* orthorhombic Cu2Ge [Pnma], Cu–Ge exchange defect, charge: 0: ML-r2SCAN meta-GGA energy to exchange two nearby atoms 0.64 eV
* Cd(0001) on Sc-ended ScB2(0001) (aluminium diboride structure): ML-r2SCAN+rVV10 (remark: this method failed a lab check) work of separation 2.29 J/m²
* Ag0.125Si0.875/Sn heterojunction, strained to Si0.96875Sn0.03125 (110): ML-HSE06 + SOC (remark: this method failed a lab check) electron barrier from the first layer into the second 0.00 eV
* Cd2OS [Cmc21]: ML-r2SCAN meta-GGA shear modulus 16.0 GPa
* melt-quenched amorphous B-N-H (29 at.% N and 5 at.% H, balance B, density 2.849 g/cm³): ML-r2SCAN meta-GGA (remark: a learned potential made the glass) static dielectric constant 11.9
* β-Ga1.75In0.25O3/β-Ga0.5Al1.5O3 heterojunction, strained to β-Ga2O3 (001): an ML model of a dielectric-dependent hybrid + SOC (remark: this method failed a lab check) electron barrier from the first layer into the second 1.42 eV
* trigonal MgBr2(0001) grown on tetragonal Ca3BN3(110): ML-r2SCAN+rVV10 with HSE06 band edges valence offset (film less substrate) -5.03 eV
* tetragonal Pd5Sc4Y [P4/mmm]: ML-r2SCAN meta-GGA shear modulus 39.2 GPa